Estimated by a model fitted to DFT

With ML-predicted HSE, we obtain for Zn on Si's site next to interstitial H in 4H-SiC (P63mc) a binding energy (positive if they attract) (Zn_Si(-1) + H_i(+1) → Zn_Si–H_i(0)) of 1.68 eV.